formula	space group	method	lowest bare plasma energy over all polarisations [eV]
Y3ScNi4	P4/mmm, tetragonal	ML-r²SCAN	5.21
La3Ag2Au	P4/mmm, tetragonal	ML-r²SCAN	4.48
Ga9Ni4B9	P4_2/mnm, tetragonal	ML-r²SCAN	2.09
Lu4TiHf3N8	R-3m, rhombohedral	ML-r²SCAN	5.15
MoFe7	I4/mmm	ML-r²SCAN	3.40
Ba3Mg2Ga9	Immm, orthorhombic	ML-r²SCAN	2.87
W2Re5PdB2	P1	ML-r²SCAN	2.19
Sr2ScPd4Sn3	R32, rhombohedral	ML-r²SCAN	2.20